Estimated by a model fitted to DFT

estimated HSE06 run on monoclinic HfO2 (P21/c), nearest-neighbor pair of interstitial H and interstitial C (remark: shallow levels aren't counted) finished: transition level above valence band (+1/-1) = 3.12 eV
surrogate HSE06 run on α-Al2O3, Li_Al-V_Al complex (remark: shallow levels aren't counted) finished: +2/+1 level, VBM-referenced = 0.47 eV
estimated HSE06 run on 4H-SiC, 1NN complex of H at an interstitial site with substitutional Ge on the Si site (remark: shallow levels aren't counted) finished: +1/-1 level, VBM-referenced = 1.85 eV
ML-estimated HSE06 run on monoclinic ZrO2, complex of a Cu_Zr substitution and a V_O vacancy (remark: shallow levels aren't counted) finished: -1/-3 thermodynamic level (from VBM) = 4.5 eV
ML-HSE06 run on β-Ga2O3, Ge substituting for Ga adjacent to an extra C atom between lattice sites (remark: shallow levels aren't counted) finished: location of ε(+1/-1) above the valence band edge = 4.18 eV